Approximate values from a learned model for possibly hypothetical materials:

* ScGa [P63/mmc]: ML-DFT (r2SCAN) orientation-averaged linear expansion coefficient α(300 K) 13 10⁻⁶/K
* GeAs3Se6 [R3, No. 146], (11-20)-oriented surface: ML-r²SCAN+rVV10 surface energy per unit area 0.2 J m-2
* O2Pt3Ga3 [Pmmm, No. 47]: ML-DFT (r2SCAN) bulk elastic modulus 168 GPa
* glassy Zr10.6Hf8.3Ta7.3La7O66.7: ML-DFT (r2SCAN) (remark: a learned potential made the glass) low-frequency dielectric constant 22